Machine-learning estimates, not calculations

hexagonal La2O3, 1NN complex of K at an interstitial site with Sr on the La sublattice; ML-HSE06 (remark: shallow levels aren't counted); transition level above valence band (+1/0) 0.48 eV
zinc-blende InP (F-43m), first-neighbour pair formed by substitutional Ga on the P site and Mn at an interstitial site; surrogate HSE06; binding energy in the neutral charge state 1.54 eV
zinc-blende GaP (F-43m), Na on Ga's site next to interstitial vanadium (V, which isn't a vacancy); ML-predicted HSE06 (remark: shallow levels aren't counted); (+/0) defect level below the bottom of the conduction band 2.04 eV
zinc-blende CdTe, Cu in place of one Cd atom paired with Sr on the Cd site; ML-predicted HSE06; energy released by the reaction Cu_Cd(-1) + Sr_Cd(0) → Cu_Cd–Sr_Cd(-1) 0.1 eV